Surrogate-model predictions for materials that may not exist.

ScNbO$_{4}$ (scandium niobate) (C2/m) by ML-r2SCAN+U → average linear thermal expansion coefficient at 300 K 2.9 10⁻⁶/K
strontium molybdenum cobalt phosphide SrMoCoP$_{2}$ (I$\bar{4}$m2) by ML-r2SCAN+rVV10, quasi-harmonic to first order → direction-averaged linear expansion coefficient α$_{L}$(300 K) computed with the r2SCAN functional 10.3 10⁻⁶/K